Estimated by a model fitted to DFT

## ferroelectric orthorhombic hafnium oxide, complex formed by the vanadium interstitial and an In substitutional on Hf
estimated HSE06 results
remark: shallow levels aren't counted
transition level above valence band (+2/+1): 2.81 eV

## wurtzite GaN, La substituting for Ga as a nearest neighbour of C at a site normally held by Ga
ML-estimated HSE06 results
binding energy (positive if they attract) (Fermi level at mid-gap): 0.88 eV

## 4H-SiC, Al_C-As_C pair
ML-estimated HSE06 results
remark: shallow levels aren't counted
ε(+1/0) referenced to the valence band edge: 1.18 eV